Estimates, from a fitted model

The ML-estimated highest phonon frequency of NaCN₀.₉Ta₀.₁O is 2028 wavenumbers (room temperature).
rhombohedral FeSiAs₃O₁₁ (space group R3̄c) has an ML-estimated highest phonon frequency of approximately 1113 wavenumbers.